# Properties predicted by machine learning for possibly hypothetical materials

When NOF3 [R3m, No. 160] is calculated with ML-DFT-r2SCAN, the m_e* is 1.54 m_e. We ran ML-DFT-HSE06 on As_Ge in GeSi8As7 [P2/m, No. 10] (remark: further charges may be stable) and found that its (0/−) level relative to the valence band maximum is 1.27 eV. We ran ML-DFT-r2SCAN on an isolated Rh impurity in Pd and found that its ΔH_sol (elemental solute reference) is 0.22 eV. When NiMn2TiO6 [R-3, No. 148] is calculated with ML-DFT-HSE06, the high-frequency dielectric constant is 6.20.